Learned estimates of DFT results for real and hypothetical materials.

Calculations on DyMgBa [I4/mmm, No. 139] with ML-r2SCAN yield a ρ(300 K) of 84 μΩ cm.
Calculations on Ba$_{2}$SrIn$_{2}$ [P4/mbm, No. 127] with ML-r2SCAN yield a ρ(300 K) of 115 μΩ cm.
Calculations on PtAg6Au [P4/mmm] with ML-r2SCAN yield a ρ(300 K) of 3.05 μΩ cm.
Calculations on ZrPtSn [I4/mmm, No. 139] with ML-r2SCAN yield a ρ(300 K) of 30.2 μΩ cm.
Calculations on Ba$_{3}$SrZn$_{4}$Cu$_{2}$Ag$_{26}$ [Amm2, No. 38] with ML-r2SCAN yield a ρ(300 K) of 18.5 μΩ cm.
Calculations on Y$_{10}$ScSb$_{6}$Te$_{4}$ [Cm, No. 8] with ML-r2SCAN yield a ρ(300 K) of 33.6 μΩ cm.
With ML-PBEsol, we obtain for U$_{2}$V$_{9}$Cr$_{3}$Co$_{3}$B$_{16}$ [C2/m, No. 12] a ρ(300 K) of 57 μΩ cm.
Calculations on LaRhSi$_{3}$ [Pm, No. 6] with ML-r2SCAN yield a ρ(300 K) of 33.0 μΩ cm.
Calculations on Al2HfB6 [P6/mmm] with ML-r2SCAN yield a ρ(300 K) of 9.1 μΩ cm.
Calculations on Ru3Si [Pnma] with ML-PBEsol yield a ρ(300 K) of 76 μΩ cm.
Calculations on Ti$_{2}$SbSi$_{3}$ [P6/mmm, No. 191] with ML-PBEsol with spin–orbit coupling yield a ρ(300 K) of 23.6 μΩ cm.
Calculations on MgPt$_{6}$Al [Fm-3m, No. 225] with ML-r2SCAN yield a ρ(300 K) of 19.2 μΩ cm.
Calculations on CaScAg$_{4}$ [Cmmm, No. 65] with ML-r2SCAN yield a ρ(300 K) of 12.0 μΩ cm.
Calculations on CoRuW14 [C222] with ML-r2SCAN yield a ρ(300 K) of 14.2 μΩ cm.
Calculations on Si$_{4}$Mo$_{2}$Ru [Immm, No. 71] with ML-PBEsol with spin–orbit coupling yield a ρ(300 K) of 29.1 μΩ cm.
Calculations on Zr$_{35}$Ta$_{3}$B$_{22}$C$_{2}$ [P-3m1, No. 164] with ML-PBEsol yield a ρ(300 K) of 97 μΩ cm.